Estimated by a model fitted to DFT

monoclinic ZrO2 (P21/c), one H atom in an interstitial position in the first coordination shell of Cl at an interstitial site / estimated HSE06 / binding energy for all-neutral constituents 2.14 eV
HfO2 (Pca21), Fe(i) in charge state 0, polar orthorhombic / ML-r2SCAN / energy barrier for diffusion (excluding formation) 1.57 eV